Please note that all values here are machine-learned estimates of the indicated method's results, not actual calculations or measurements. Some random noise has been added.

For the full dissociation energy (cost of separating the cluster into a vacancy and individual dopants, all neutral) of a monovacancy with two Bi and two Al substituted in its first shell in diamond cubic Si, surrogate HSE06 yields 6.15 eV.
Going by surrogate HSE06, the E_bind (energy cost of separating the pair) for neutral pair from neutral constituents for W on Si's site next to interstitial Co in diamond cubic Si (Fd-3m) should be 1.7 eV.
If surrogate HSE06 is used for a dopant-vacancy complex of composition N2AsV in α-germanium (remark: all defects neutral), the resulting overall binding energy is 4.92 eV.
Property: Eb (positive if bound) for neutral pair from neutral constituents; system: interstitial Mn next to interstitial N in diamond-cubic Ge (Fd-3m); surrogate HSE06 value: 2.01 eV.
We consider a Cl_{i}-Ta_{i} pair in germanium, for which the surrogate HSE06 complex binding energy (neutral defects, > 0 is attractive) is 0.5 eV.
Estimated interstitial trapping energy (energy before capture minus energy after, neutral charge states throughout) for the complex formed when the B_i defect joins a vacancy decorated with three S on adjacent substitutional sites in diamond cubic Si (Fd-3m) (surrogate HSE06): 1.69 eV.
Within the surrogate HSE06 approximation, the binding energy E<sub>b</sub> (neutral pair from neutral constituents, energy cost of separating the pair) for the Nb interstitial neighboring a substitutional Zr impurity in diamond-cubic germanium (Fd-3m) takes the value about 1.5 eV.
Turning to H_Ge–Znᵢ in diamond-cubic Ge, the surrogate HSE06 binding energy of the complex (positive = bound) for neutral defects amounts to 3.36 eV.
The surrogate HSE06 value of the full dissociation energy (cost of separating the cluster into a vacancy and individual dopants, all neutral) for a vacancy decorated with one As and one In on adjacent substitutional sites in Ge is 2.8 eV.
The surrogate HSE06 value of the interstitial binding energy (relative to the existing neutral cluster and a distant neutral interstitial, positive if bound) for interstitial palladium added to a cluster of two In substituted next to a vacancy in silicon-I is 2.6 eV.
